{"formula": "TlGe2Br5", "sg": "I4/mcm", "xc": "ML-r2SCAN+rVV10 and r2SCAN", "conduction-band polaron binding energy [meV]": 59}
{"formula": "Im-3m Fe(110) on R-3m KLuS2(0001)", "xc": "ML-r2SCAN+rVV10 with HSE06 band edges", "remark": "this method failed a lab check", "p-type Schottky barrier height [eV]": 0.21}
{"formula": "ordered Mg0.5Zn0.5S", "sg": "Pmn21, no. 31", "xc": "ML-r²SCAN", "wavenumber ν̃ of the most intense IR line [cm⁻¹]": 318}
{"formula": "ZnGa2Co4Pd", "sg": "Fm-3m, no. 225", "xc": "ML-r²SCAN", "F_vib(600 K) [meV per atom]": -136}